Machine-learning estimates, not calculations

formula	symmetry	case	functional	remark	result
α-Al2O3	-	Nb substituting for Al beside N at an O site	surrogate HSE06	shallow levels aren't counted	location of ε(+5/+3) above the valence band edge 0.36 eV
wurtzite GaN	P63mc	nearest-neighbor pair of an Y_Ga substitution and an Al_Ga substitution	ML-HSE06	-	E_B (neutral) 0.03 eV
litharge-type SnO	-	Sc-on-Sn substitution with the Ga-on-Sn substitution as its nearest neighbour	ML-predicted HSE06	-	association energy for Ga_Sn(0) + Sc_Sn(+1) → Ga_Sn–Sc_Sn(+1) 0.11 eV
Hf0.5Zr0.5O2 in hafnia's polar orthorhombic form, with Hf and Zr in alternate (001) planes	-	complex of a Lu_Zr substitution and a Si_Zr substitution	ML-estimated HSE06	shallow levels aren't counted	location of ε(+1/0) above the valence band edge 0.64 eV
wurtzite ZnO	-	substitutional Cl on the O site as a nearest neighbour of interstitial Zn	ML-HSE06	shallow levels aren't counted	ε(+3/+1) − E_V 2.31 eV
beta-Si3N4	P63/m	vacancy on the Si site beside substitutional In on the Si sublattice	ML-predicted HSE06	shallow levels aren't counted	transition level below conduction band (-4/-5) 1.89 eV
monoclinic HfO2	P21/c	one K atom in an interstitial position immediately neighbouring the La-on-Hf substitution	ML-estimated HSE06	-	complex binding energy with E_F at mid-gap 0.39 eV
diamond cubic Si	Fd-3m	Fe interstitial paired with the N_Si substitutional defect at nearest-neighbour distance	ML-predicted HSE06	-	fixed-charge binding energy (q = 0) 1.31 eV